Crystal	Symmetry	Theory	Elastic stiffness constant C44 [GPa]
Ca2RuPtSn4	No. 38	ML-r²SCAN	34.4